Q: What does ML-r²SCAN+rVV10 give for amorphous In41Ge21Se38 (remark: a learned potential made the glass)?
A: The formation energy is -0.3 eV/atom.

Q: What does ML-r²SCAN with HSE06 band edges give for V3Ge on c-BN(001) (remark: this method failed a lab check)?
A: The electron barrier is 3.2 eV.

Q: What does ML-r²SCAN give for SnO2–In2O3–MgO glass (72 mol% SnO2, 22 mol% In2O3, 6.1 mol% MgO) (remark: a learned potential made the glass)?
A: The static dielectric constant is 15.

Q: What does ML-r²SCAN give for Zn7Au6 in R-3m, No. 166?
A: The predicted band gap is 0.0 eV.

Q: What does ML-HSE06+SOC give for the Al0.25In0.75As/In0.625Ga0.375As0.8125P0.1875 interface grown on In0.25Ga0.75As(001) (remark: this method failed a lab check)?
A: The electron barrier from the first layer into the second is -0.2 eV.

Task: estimate the ML-r²SCAN+rVV10 with HSE06 band edges result for Fe(110) on Li-ended LiAlO2(101) (γ-LiAlO2 structure).
Answer: electron barrier 2.2 eV

Q: What does ML-r²SCAN+rVV10 with HSE06 band edges give for Pm-3m YAg(111) on Pbca HfO2(011) (remark: this method failed a lab check)?
A: The electron barrier is 1.1 eV.

Task: estimate the ML-r²SCAN+rVV10 result for Bi2RuEu in I4/mmm, No. 139.
Answer: shear modulus 32 GPa

Q: What does ML-r²SCAN+rVV10 give for ReO3-type ScF3(110)/cubic TiN(100) (remark: this method failed a lab check)?
A: The work of separation is 0.9 J/m².

Task: estimate the ML-HSE result for VGaO3 in P21/m, No. 11.
Answer: electronic permittivity 3.9

Q: What does ML-r²SCAN+rVV10 give for a neutral Vac_S center in YbSr6Ba2SbS8 in P42/mnm, No. 136 (sulfur chemical potential at its upper limit)?
A: The formation energy is 5.1 eV.

Task: estimate the ML-r²SCAN+rVV10 result for monolayer HfS2 on Os(10-10).
Answer: unrelaxed work of separation 1.9 J/m²

Q: What does ML-r²SCAN+rVV10 give for two-layer TaPt2TeSe (remark: this method failed a lab check)?
A: The work of separation is 0.39 J/m².

Task: estimate the ML-r²SCAN+U and HSE06 result for Ba8Mn4O13 in P21.
Answer: electronic permittivity 4.1

Q: What does ML-HSE give for SrAs2F12 in Cmc21, No. 36?
A: The electronic permittivity is 1.9.

Task: estimate the ML-r²SCAN+rVV10 with HSE06 band edges result for P42/mnm ZnF2(110) on P4/nmm CaHCl(001).
Answer: valence offset (film less substrate) -2.9 eV